Estimated by a model fitted to DFT

When silicon hopping between interstitial positions in gallium arsenide (GaAs) [F-43m, cubic] (zinc-blende, q = +4) is calculated with ML-DFT-HSE06, the migration barrier is 1.77 eV.
We ran ML-DFT-r2SCAN on tungsten hopping between interstitial positions in aluminum arsenide (AlAs) [F-43m, cubic] (zinc-blende, q = 0) and found that its migration barrier is 1.49 eV.
We ran ML-predicted DFT-r2SCAN on chromium hopping between interstitial positions in tin dioxide (SnO2) [P4_2/mnm, tetragonal] (rutile, q = +2) and found that its migration barrier is 0.78 eV.
When v_Si-mediated Cl_Si diffusion in silicon carbide (SiC) [P6_3mc, hexagonal] (4H, q = -1) is calculated with ML-predicted DFT-r2SCAN, the migration barrier is 5.06 eV.
When v_Al-mediated Ag_Al diffusion in aluminum nitride (AlN) [P6_3mc, hexagonal] (wurtzite, q = -5) is calculated with estimated DFT-r2SCAN, the migration barrier is 2.25 eV.
When v_Ga-mediated Ti_Ga diffusion in gallium antimonide (GaSb) [F-43m, cubic] (zinc-blende, q = +1) is calculated with ML-predicted DFT-HSE06, the migration barrier is 1.79 eV.
When phosphorus hopping between interstitial positions in HZO (HfZrO4) [Pc, monoclinic] (ordered ferroelectric, q = +1) is calculated with ML-DFT-r2SCAN, the migration barrier is 1.1 eV.
We ran ML-estimated DFT-r2SCAN on chromium hopping between interstitial positions in alumina (Al2O3) [R-3c, rhombohedral] (corundum, q = +2) and found that its migration barrier is 3.78 eV.
When vanadium hopping between interstitial positions in zinc sulfide (ZnS) [F-43m, cubic] (zinc-blende, q = +3) is calculated with estimated DFT-r2SCAN, the migration barrier is 1.3 eV.
When v_Ni-mediated Ru_Ni diffusion in nickel (Ni) [Fm-3m, cubic] (fcc) is calculated with ML-DFT-r2SCAN, the migration barrier is 1.44 eV.
We ran ML-estimated DFT-r2SCAN on v_Zr-mediated Sb_Zr diffusion in zirconia (ZrO2) [P4_2/nmc, tetragonal] (tetragonal, q = -3) and found that its migration barrier is 3.02 eV.
We ran ML-estimated DFT-HSE06 on sulfur hopping between interstitial positions in scandium oxide (Sc2O3) [Ia-3, cubic] (bixbyite, q = -2) and found that its migration barrier is 1.78 eV.
We ran surrogate DFT-r2SCAN on Se migration by the vacancy mechanism in Ga2O3 [C2/m] (β-phase, on O's site, paired with a vacancy of O, charge +2) and found that its migration barrier is 2.36 eV.
We ran ML-DFT-r2SCAN on sulfur hopping between interstitial positions in hafnium oxide (HfO2) [Pca2_1, orthorhombic] (polar orthorhombic, q = 0) and found that its migration barrier is 1.05 eV.
We ran surrogate DFT-HSE06 on C-vacancy-assisted migration of C-site Mn in diamond-cubic C [Fd3̄m, no. 227] (singly negative) and found that its migration barrier is 7.57 eV.
We ran ML-DFT-HSE06 on bromine hopping between interstitial positions in zinc telluride (ZnTe) [F-43m, cubic] (zinc-blende, q = -1) and found that its migration barrier is 0.94 eV.